Estimated by a model fitted to DFT

At the ML-HSE06 level, the Sc_Hf-N_i complex in monoclinic hafnia shows a binding energy (positive if they attract) (between neutral defects) of 2.57 eV.
According to ML-predicted HSE06, the Cu_Ca-O_F complex in cubic calcium fluoride (CaF2) (space group Fm-3m, no. 225) has a binding energy (positive if they attract) (Cu_Ca(+1) + O_F(+1) → Cu_Ca–O_F(+2)) of 0.81 eV.
At the estimated HSE06 level, the Vac_Si-Mn_i complex in zircon-type hafnium orthosilicate shows a binding energy (positive if they attract) (Fermi level at the valence band's top) of 2.47 eV.
According to ML-predicted HSE06, the S_O-N_i complex in monoclinic zirconium dioxide has a binding energy (positive if they attract) (S_O(+2) + N_i(+1) → S_O–N_i(+3)) of 0.99 eV.
According to estimated HSE06, the Cr_Si-F_i complex in 4H-silicon carbide has a binding energy (positive if they attract) (Cr_Si(-1) + F_i(-1) → Cr_Si–F_i(-2)) of 0.16 eV.
According to ML-predicted HSE06, the P_O-Zr_Zn complex in monoclinic IGZO (InGaZnO4) (space group P2/m, no. 10) (an ordered alloy) has a binding energy (positive if they attract) (P_O(+5) + Zr_Zn(+2) → P_O–Zr_Zn(+7)) of -2.46 eV.
At the ML-predicted HSE06 level, the C_In-Y_In complex in c-indium(III) oxide shows a binding energy (positive if they attract) (C_In(+2) + Y_In(0) → C_In–Y_In(+2)) of 0.52 eV.
At the estimated HSE06 level, the F_Ge-P_Ge complex in zinc blende SiGe (an ordered alloy) shows a binding energy (positive if they attract) (F_Ge(-1) + P_Ge(+1) → F_Ge–P_Ge(0)) of 0.92 eV.
At the ML-predicted HSE06 level, the Ba_Zn-Se_O complex in wurtzite zinc(II) oxide shows a binding energy (positive if they attract) (Ba_Zn(0) + Se_O(+2) + h⁺ → Ba_Zn–Se_O(+3)) of 0.61 eV.
At the estimated HSE06 level, the N_O-Na_i complex in A-lanthana shows a binding energy (positive if they attract) (N_O(+2) + Na_i(+1) → N_O–Na_i(+3)) of -0.2 eV.
At the ML-HSE06 level, the Y_Ga-Co_i complex in cubic gallium(III) arsenide shows a binding energy (positive if they attract) (between neutral defects) of 0.15 eV.
At the ML-estimated HSE06 level, interstitial K next to interstitial N in diamond cubic Si (space group Fd-3m) shows a binding energy (positive if they attract) (K_i(+1) + N_i(0) → K_i–N_i(+1)) of 0.66 eV.
At the ML-predicted HSE06 level, the C_Ga-Hf_Ga complex in wurtzite gallium(III) nitride shows a binding energy (positive if they attract) (C_Ga(+1) + Hf_Ga(+1) + e⁻ → C_Ga–Hf_Ga(+1)) of 0.55 eV.
According to ML-predicted HSE06, the Y_Mo-Cr_i complex in molybdenite (molybdenum disulphide) (space group P63/mmc, no. 194) has a binding energy (positive if they attract) (Y_Mo(-2) + Cr_i(+1) → Y_Mo–Cr_i(-1)) of 1.39 eV.
At the ML-estimated HSE06 level, the Nb_Si-Y_Si complex in orthorhombic disilicon dinitride oxide (Si2N2O) (space group Cmc21, no. 36) shows a binding energy (positive if they attract) (Fermi level at the valence band's top) of 0.16 eV.
At the estimated HSE06 level, Mg on Al's site next to Ni on Al's site in α-Al2O3 (space group R-3c) shows a binding energy (positive if they attract) (Mg_Al(-1) + Ni_Al(-2) → Mg_Al–Ni_Al(-3)) of -0.78 eV.
According to ML-estimated HSE06, Cu on Ge's site next to F on O's site in rutile GeO2 (space group P42/mnm) has a binding energy (positive if they attract) (between neutral defects) of 4.06 eV.
At the ML-predicted HSE06 level, K on Zn's site next to a vacancy of S in zinc-blende ZnS (space group F-43m) shows a binding energy (positive if they attract) (K_Zn(-1) + v_S(0) → K_Zn–v_S(-1)) of 1.27 eV.
According to ML-HSE06, interstitial F next to interstitial vanadium (V, which isn't a vacancy) in diamond-cubic Ge (space group Fd-3m) has a binding energy (positive if they attract) (F_i(-1) + vanadium_i(+2) → F_i–vanadium_i(+1)) of 0.95 eV.
At the surrogate HSE06 level, Ta on Ga's site next to interstitial C in beta-Ga2O3 (space group C2/m) shows a binding energy (positive if they attract) (Ta_Ga(0) + C_i(0) → Ta_Ga–C_i(0)) of 0.75 eV.
At the surrogate HSE06 level, Fe on Al's site next to interstitial H in wurtzite AlN (space group P63mc) shows a binding energy (positive if they attract) (Fe_Al(-1) + H_i(+1) → Fe_Al–H_i(0)) of 1.68 eV.
At the ML-estimated HSE06 level, the Hf_Si-Sr_Si complex in low quartz (silicon dioxide) shows a binding energy (positive if they attract) (Hf_Si(0) + Sr_Si(+2) → Hf_Si–Sr_Si(+2)) of 0.74 eV.
According to ML-estimated HSE06, the B_In-Li_In complex in zinc blende indium(III) phosphide (space group F-43m, no. 216) has a binding energy (positive if they attract) (B_In(0) + Li_In(-2) → B_In–Li_In(-2)) of 0.02 eV.